Estimates for ideal, clean interfaces

[estimated r2SCAN+rVV10] Fm-3m Pt(110) on F-43m NiMnSb(110): W_sep = 3.86 J/m2